Surrogate-model predictions

[estimated HSE06] wurtzite GaN, nearest-neighbor Cd_Ga–C_i pair: pairing energy (EF = Ev + Eg/2, energy released on pairing) = 1.12 eV
[estimated HSE06] o-HfO2 [No. 29], nearest-neighbor Nb_Hf–Sc_Hf pair: pairing energy ((Nb_Hf–Sc_Hf)′ from Nb_Hf^× + Sc_Hf′, energy released on pairing) = 0.07 eV
[ML-estimated HSE06] 4H-SiC [No. 186], nearest-neighbor Al_Si–Li_Si pair (remark: shallow levels aren't counted): (0/−) acceptor level above the valence band = 0.56 eV
[surrogate HSE06] α-Al2O3 [No. 167], nearest-neighbor Li_Al–Li_Al pair: pairing energy ((Li_Al–Li_Al)′ from Li_Al′ + Li_Al^×, energy released on pairing) = 1.09 eV